{"formula": "Be2Ge2As3P", "sg": "C2", "case": "Li on Be's site", "xc": "ML-DD-RSH-CAM", "remark": "further charges may be stable", "transition level above valence band (0/-1) [eV]": 0.0}
{"formula": "amorphous Si89Ti7Sc4 oxynitride with 9% N", "xc": "ML-HSE06", "remark": "a learned potential made the glass", "predicted gap with tail states [eV]": 4.0}
{"formula": "orthorhombic SrGa2Te4(010)/trigonal Mg3Nb6O11(11-20) heterojunction", "xc": "ML-r2SCAN+rVV10 with HSE06 band edges", "valence offset (film less substrate) [eV]": -0.5}
{"formula": "Ir7Te", "sg": "Fm-3m", "xc": "ML-HSE06", "energy of formation [eV per atom]": 0.1}
{"formula": "amorphous Si43Ta35Ru18La4 oxide", "xc": "ML-r2SCAN", "remark": "a learned potential made the glass", "predicted gap with tail states [eV]": 3.0}
{"formula": "Th4OsNSb2", "sg": "P-3m1", "case": "(10-11) surface", "xc": "ML-r2SCAN", "surface energy [J/m²]": 1.0}
{"formula": "Cu2CdGeTe2Se2", "sg": "C2", "case": "Li dopant on a Cd site", "xc": "ML-HSE06", "remark": "further charges may be stable", "transition level above valence band (0/-1) [eV]": 0.0}
{"formula": "Sb2AsS6N3F18", "sg": "C2/m", "xc": "ML-r2SCAN", "electronic permittivity by r2SCAN": 2.6}
{"formula": "Y2Fe2In(010) slab", "sg": "Cmmm", "xc": "ML-r2SCAN", "work function [eV]": 4.0}
{"formula": "rock-salt NdTe(100)/orthorhombic SnS(100) interface", "xc": "ML-r2SCAN+rVV10 with HSE06 band edges", "remark": "this method failed a lab check; 4f levels left out", "electron barrier [eV]": 0.0}
{"formula": "film of a-Sr0.9Si0.1O1.1 on WS2 monolayer", "xc": "ML-r2SCAN with hybrid band edges", "remark": "a learned potential made the glass; this method failed a lab check", "electron barrier [eV]": 2.9}
{"formula": "Ruddlesden–Popper Sr3Sn2O7", "sg": "Cmc21", "xc": "ML-r2SCAN", "hole mass [m_e]": 7}